Q: What does ML-r²SCAN+U give for NaTi2BrCl8 [P21]?
A: The electron effective mass m* is 12.9 m0.

Task: estimate the ML-r²SCAN+rVV10 result for BL ZrTeS (remark: this method failed a lab check).
Answer: work of adhesion (W_ad) 0.283 J m⁻²

Task: estimate the ML-r2SCAN result for a-GeSbTeS (atomic ratio Ge:Sb:Te:S = 44:15:20:21) (remark: a learned potential made the glass).
Answer: static dielectric constant 27.1

Q: What does ML-r²SCAN+rVV10 give for amorphous Hf42H31Nb27 oxide (remark: a learned potential made the glass)?
A: The mass density is 6.66 g cm⁻³.